Estimated by a model fitted to DFT

3C-SiC, K_C-Li_i pair | ML-estimated HSE06 | fixed-charge binding energy (q = +4): -0.56 eV